Predictions of a model fitted to DFT for known or invented materials

[ML-r²SCAN+rVV10 with HSE06 band edges] monolayer MoSSe (Se side down) on Mg(0001) (remark: this method failed a lab check): electron barrier height = 0.59 eV
[ML-r²SCAN+rVV10 with HSE06 band edges] monolayer PdS2 on Au(110) (remark: this method failed a lab check): electron barrier height = 0.51 eV
[ML-r²SCAN+rVV10 with HSE06 band edges] monolayer SnO/CoSi₂ (111) interface (remark: this method failed a lab check): electron barrier height = 1.58 eV
[ML-r²SCAN+rVV10 with HSE06 band edges] monolayer MoSi2N4 on NiSi2(111) (remark: this method failed a lab check): electron barrier height = 0.83 eV